These calculated values have been blurred a little, so none is exact.

In the case of CdCl2/SnS bilayer (remark: this method failed a lab check: barrier for holes), the ΔEv (bottom layer relative to the top layer) from approximate r²SCAN+rVV10 with HSE06 band edges is about 4.01 eV.
In the approximate r²SCAN+rVV10 with HSE06 band edges description of MoTeSe on ZrS2 (remark: this method failed a lab check: barrier for holes), the ΔEv (bottom layer relative to the top layer) is -1.2 eV.
At the approximate r²SCAN+rVV10 with HSE06 band edges level, the ΔEv (bottom layer relative to the top layer) for Sb2Te2Se on PtS2 (remark: this method failed a lab check: barrier for holes) is about -1.84 eV.
The predicted ΔEv (bottom layer relative to the top layer) for BiOCl/InOBr bilayer (remark: this method failed a lab check: barrier for holes), using approximate r²SCAN+rVV10 with HSE06 band edges, is about 0.39 eV.
With the approximate r²SCAN+rVV10 with HSE06 band edges functional, the ΔEv (bottom layer relative to the top layer) for Ca(OH)2 on PbFI (remark: this method failed a lab check: barrier for holes) works out to about -1.1 eV.
Approximate r²SCAN+rVV10 with HSE06 band edges ΔEv (bottom layer relative to the top layer) for WSe2/GeH bilayer (remark: this method failed a lab check: barrier for holes): about 0.4 eV.
What does approximate r²SCAN+rVV10 with HSE06 band edges give for the ΔEv (bottom layer relative to the top layer) of MoTeS/CdI2 bilayer (remark: this method failed a lab check: barrier for holes)? about -0.4 eV.
The predicted ΔEv (bottom layer relative to the top layer) for WSi2N4/HfSe2 bilayer (remark: this method failed a lab check: barrier for holes), using approximate r²SCAN+rVV10 with HSE06 band edges, is about -0.28 eV.
The ΔEv (bottom layer relative to the top layer) for LaOBr/MoTeS bilayer (remark: this method failed a lab check: barrier for holes), according to approximate r²SCAN+rVV10 with HSE06 band edges, is 1.5 eV.
For HfNBr/SnS bilayer (remark: this method failed a lab check: barrier for holes), we find the approximate r²SCAN+rVV10 with HSE06 band edges ΔEv (bottom layer relative to the top layer) to be 1.81 eV.
For reference, the approximate r²SCAN+rVV10 with HSE06 band edges ΔEv (bottom layer relative to the top layer) for GaS on antimonene (remark: this method failed a lab check: barrier for holes) is 1.79 eV.
The approximate r²SCAN+rVV10 with HSE06 band edges result for the ΔEv (bottom layer relative to the top layer) of HfSe2/PtTeSe bilayer (remark: this method failed a lab check: barrier for holes) is about 0.05 eV.
According to approximate r²SCAN+rVV10 with HSE06 band edges, the ΔEv (bottom layer relative to the top layer) for MoSSe/MoSe2 bilayer (remark: this method failed a lab check: barrier for holes) equals 0.29 eV.
